| Formula | Space group | Method | Static dielectric constant ε0 |
|---|---|---|---|
| ZnNiAlO4 | C2/c | ML-r2SCAN+U and HSE06 | 10 |
| Nb18Si3As2O54 | Cmmm | ML-r²SCAN | 60 |
| Ti2Ge2O5 | C2/m | ML-r2SCAN+U, with HSE06's ε∞ | 25 |
| Zn2AlCr3Se8 | R-3m | ML-r2SCAN and PBEsol+U | 14 |
| CsAs3O8 | C2/c | ML-r²SCAN | 8 |
| CsLi2TlTiO4 | P-1 | ML-r²SCAN | 12 |
| B2O3 | C2/m | ML-r2SCAN0 | 4.4 |
| MgVO2(AsO4) | P21/c | ML-r²SCAN | 10 |
| MgRhF6 | R-3 | ML-PBEsol+U | 5.6 |
| RbCdSb | P63/mmc | ML-r2SCAN and r2SCAN+rVV10 | 14 |
| Sr2MgScSiSbO9 | C2/c | ML-r²SCAN | 13 |
| Gd4Si3O12 | I-43d | ML-r²SCAN | 12 |